# Surrogate-model predictions

When tetragonal niobium phosphide (001) on a chalcopyrite magnesium germanium phosphide (110) substrate is calculated with ML-r²SCAN+rVV10 with HSE06 band edges (remark: this method failed a lab check), the electron barrier is 1.1 eV.
We ran ML-DFT-r2SCAN on Sr3Zn2Al9 (P42/nmc) and found that its bulk modulus is 57 GPa.
When melt-quenched amorphous In0.86Nb0.14O1.64 is calculated with ML-r²SCAN+rVV10 (remark: a learned potential made the glass), the formation energy is -2.0 eV/atom.
We ran ML-r²SCAN+rVV10 on a (100) slab of Ti3Si7O18 (Cmmm, orthorhombic) and found that its ionization potential is 4.6 eV.
When chalcopyrite-type CuPN2 (101) on a stannite-type Cu2CdSnTe4 (001) substrate is calculated with ML-r²SCAN+rVV10 (remark: this method failed a lab check), the work of separation is 1.1 J/m².
We ran ML-r²SCAN+rVV10 on GaNbHf2 (C2/m, monoclinic) and found that its bulk modulus is 133 GPa.
We ran ML-DFT-r2SCAN on Ga2Al (P2/m, monoclinic) and found that its plasma frequency is 9.9 eV.
When K incorporated on the Ba sublattice in ZnBa3O4 (R-3c, rhombohedral) is calculated with an ML model of the study of a defect (r²SCAN, against HSE06's band edges, with one trapped carrier's self-interaction removed) (remark: further charges may be stable), the defect's formation energy in mid-gap, under the growth that favours it is -0.7 eV.
When RbCd4Te3PPbS5 (Pmm2, orthorhombic) is calculated with ML-r²SCAN+rVV10, the hole mass is 0.7 m_e.
We ran ML-DFT-r2SCAN on NMg2Ge (Fm-3m) and found that its resistivity at 300 K is 25 μΩ cm.
When Na2LiSb (Cmcm) is calculated with ML-r²SCAN+rVV10, the formation energy is -0.6 eV/atom.
When Ta with H in solid solution (900 K) is calculated with ML-DFT-r2SCAN, the free energy of segregation to grain boundaries is -0.6 eV.